Q: What does ML-r2SCAN meta-GGA give for Fe1 Ga2 Ni8 (#12)?
A: The current spin polarization is 73 %.